Estimated by a model fitted to DFT

[ML-r2SCAN+rVV10] Hf (0001)/Ta-ended 211 MAX-type Ta₂AlC (0001) interface (remark: this method has passed no lab check, and failed one on pairs that react): work of separation = 4.75 J/m²
[ML-r2SCAN+rVV10] Ti₂C (110)/Fe (100) stack: work of separation = 3.93 J/m²
[ML-r2SCAN+rVV10] Fm-3m Na2Se(110) on Pa-3 MgTe2(110): work of separation = 0.89 J/m²
[ML-r2SCAN+rVV10] NiSb (101̄0)/Rh₂P (111) stack: work of separation = 1.75 J/m²
[ML-r2SCAN+rVV10] Cr₃C (010)/hexagonal BN (0001) stack (remark: this method failed a lab check: work of separation): work of separation = 1.75 J/m²
[ML-r2SCAN+rVV10] Na (110)/SrCl₂ (110) stack (remark: this method failed a lab check: work of separation): work of separation = 0.27 J/m²
[ML-r2SCAN+rVV10] CoAl(110) on B-ended MoB2(0001) (rhombohedral MoB2 structure) (remark: this method has passed no lab check, and failed one on pairs that react): work of separation = 3.82 J/m²
[ML-r2SCAN+rVV10] TaB₂ (101̄1)/Co₂FeAl (100) stack: work of separation = 4.56 J/m²
[ML-r2SCAN+rVV10] LiI (100)/YF₃ (010) stack: work of separation = 0.45 J/m²
[ML-r2SCAN+rVV10] P-6m2 MoC(11-20) on P63/mmc K3As(0001) (remark: this method failed a lab check: work of separation): work of separation = 1.3 J/m²
[ML-r2SCAN+rVV10] YNi₂ (100)/Ta₂Se (001) stack: work of separation = 1.44 J/m²
[ML-r2SCAN+rVV10] Fd-3m LaMg2(111) on P-3m1 ZrTe2(0001): work of separation = 1.34 J/m²
[ML-r2SCAN+rVV10] Fd-3m Fe3O4(100) on I-42m Cu2CdGeSe4(001) (remark: this method failed a lab check: work of separation): work of separation = 0.81 J/m²
[ML-r2SCAN+rVV10] t-ZrO₂ (001)/Bi₂OS₂ (001) stack: work of separation = 0.39 J/m²
[ML-r2SCAN+rVV10] ThNi₂ (0001)/GaAs (111)B stack (remark: this method failed a lab check: work of separation): work of separation = 3.08 J/m²
[ML-r2SCAN+rVV10] P4/nmm InBi(001) on I4/mmm HfH2(112): work of separation = 1.12 J/m²
[ML-r2SCAN+rVV10] CoSi (110)/Pt₂B (0001) stack: work of separation = 3.5 J/m²
[ML-r2SCAN+rVV10] P63/mmc V2AlC(0001) on C2/m Hf2Te(001): work of separation = 2.74 J/m²
[ML-r2SCAN+rVV10] Nb₂Se₃ (101̄)/ScGe₂ (021) stack: work of separation = 0.63 J/m²
[ML-r2SCAN+rVV10] TiGe₂ (001)/ε-GaSe (0001) stack (remark: this method failed a lab check: work of separation): work of separation = 0.42 J/m²
[ML-r2SCAN+rVV10] SrSn (001)/Ca₃GeO (121) stack (remark: this method failed a lab check: work of separation): work of separation = 1.04 J/m²
[ML-r2SCAN+rVV10] SiC₂N₄ (110)/CeO₂ (110) stack: work of separation = 0.58 J/m²
[ML-r2SCAN+rVV10] Ni₃N (0001)/Na₂HgO₂ (001) stack (remark: this method failed a lab check: work of separation): work of separation = 0.74 J/m²
[ML-r2SCAN+rVV10] R-3m Bi3Se4(0001) on Pnma Cr3C2(100): work of separation = 2.68 J/m²
[ML-r2SCAN+rVV10] Bi (011̄2)/Bi₂Ru₂O₇ (100) stack: work of separation = 1.09 J/m²
[ML-r2SCAN+rVV10] FePt (101)/Ti₅Te₄ (100) stack: work of separation = 1.31 J/m²
[ML-r2SCAN+rVV10] Fd-3m LaRu2(111) on P63/mmc Mo2GaC(0001): work of separation = 3.44 J/m²
[ML-r2SCAN+rVV10] TaN (112̄0) [P6̄m2]/LaOCl (001) stack (remark: this method failed a lab check: work of separation): work of separation = 0.71 J/m²
[ML-r2SCAN+rVV10] FeAl₆ (100)/MgF₂ (110) stack (remark: this method failed a lab check: work of separation): work of separation = 0.72 J/m²
[ML-r2SCAN+rVV10] TbTe (100)/SrPd₅ (101̄0) stack: work of separation = 2.48 J/m²
[ML-r2SCAN+rVV10] ThRh₃ (111)/Ti₂AlC (0001) stack: work of separation = 4.49 J/m²
[ML-r2SCAN+rVV10] DyH₂ (111)/In₄Sn₃O₁₂ (011̄) stack (remark: this method failed a lab check: work of separation): work of separation = 2.76 J/m²